Machine-learning estimates, not calculations

SiO2(101) (I-42d) covered by Nb(100) (Im-3m) by ML-predicted r2SCAN+rVV10 (remark: this method failed a lab check: work of separation) => work of separation 2.65 J m⁻²
SrZn2P2(0001) (P-3m1) covered by MoTe2(001) (P21/m) by ML-predicted r2SCAN+rVV10 (remark: this method failed a lab check: work of separation) => work of separation 0.4 J m⁻²
Fe2B(001) (I4/mcm) covered by MoP(10-10) (P-6m2) by ML-predicted r2SCAN+rVV10 => work of separation 4.74 J m⁻²
Mo2C(101) (Pbcn) covered by MnPt(110) (P4/mmm) by ML-predicted r2SCAN+rVV10 => work of separation 3.67 J m⁻²
GeTe(100) (Fm-3m) covered by Ta2C(10-10) (P-3m1) by ML-predicted r2SCAN+rVV10 (remark: this method failed a lab check: work of separation) => work of separation 3.43 J m⁻²